Machine-learning estimates for real and hypothetical materials (not simulated directly):

| Crystal | Symmetry | System | Method | Remark | Result |
|---|---|---|---|---|---|
| NiNbVO6 | C2/m | - | ML-r2SCAN meta-GGA | - | bulk modulus 160 GPa |
| amorphous P75Mg19Al6 oxide | - | - | ML-r2SCAN+rVV10 | a learned potential made the glass | density 2.5 g/cm³ |
| NaMnP(120) surface | Pbam | - | ML-r2SCAN meta-GGA | - | surface energy 0.7 J/m2 |
| InBiPd2(211) surface | Pm-3n | - | ML-r2SCAN meta-GGA | - | work function 4.3 eV |
| Zr6B2CS3 | C2/m | - | ML-r2SCAN, quasi-harmonic to first order | - | mean linear thermal expansion at 300 K by r2SCAN 7 10⁻⁶/K |
| Pd8Au3 | C2/m | - | ML-r2SCAN+rVV10 | - | formation energy -0.1 eV/atom |
| Ag2MgSe2(101) surface | P-1 | - | ML-r2SCAN+rVV10 | - | surface energy 0.5 J/m2 |
| Ca2MgAs2 | Cmc21 | substitutional Li impurity at the Mg site (LiMg), growth conditions giving the lowest defect formation energy | ML-r2SCAN+rVV10 with HSE06 band edges | further charges may be stable | formation energy with Fermi level in mid gap 0.1 eV |
| β-Al1.25In0.25Ga0.5O3/β-Al0.25In0.5Ga1.25O3 on β-In0.5Ga1.5O3(010) | - | - | an ML model of a dielectric-dependent hybrid + SOC | this method failed a lab check | hole barrier from the first layer into the second -0.2 eV |
| Sr2CrZn3P4 | P-4m2 | - | ML-r2SCAN meta-GGA | - | plasma frequency 3.3 eV |
| Ta2N (ditantalum nitride) | P63mc | (20-21) face | ML-DFT (PBEsol) | - | surface energy 2.9 J/m2 |
| ScMn30BO35 | P-3 | - | ML-r2SCAN+rVV10 | - | shear modulus 54 GPa |